Approximate values from a learned model.

## amorphous Ge0.9N0.1O1.95 on 4H-SiC
ML-r2SCAN with hybrid band edges results
remark: a learned potential made the glass; this method failed a lab check
E_c(Ge0.9N0.1O1.95) - E_c(4H-SiC): 0.11 eV

## Al0.5Ta0.5O1.22N0.52/single-layer MoTe2
ML-r2SCAN with hybrid band edges results
remark: a learned potential made the glass; this method failed a lab check
E_c(Al0.5Ta0.5O1.22N0.52) - E_c(MoTe2): 0.59 eV